Learned estimates of DFT results for real and hypothetical materials (not simulated directly)

Task: estimate the ML-r2SCAN+U and HSE06 result for O3SiZr (R-3, No. 148).
Answer: total (electronic + ionic) dielectric constant 15.4

Q: What does ML-r²SCAN give for Sc2Ir2BiGa (Pmc21)?
A: The enthalpy of formation is -0.75 eV/atom.

Task: estimate the ML-r²SCAN result for TaTiW6 (P4/mmm, No. 123).
Answer: intraband plasma frequency 6.89 eV

Task: estimate the ML-r²SCAN result for a ScNiSi/α-Ga2O3(0001) stack.
Answer: interface energy per unit area -3.04 J m⁻²